Calculated results with some random noise added

Q: What does approximate HSE06 give for Pt on Si's site next to Zn on Si's site in diamond cubic Si [Fd-3m]?
A: The charge transition level (0/-1) below the conduction band minimum is 0.08 eV.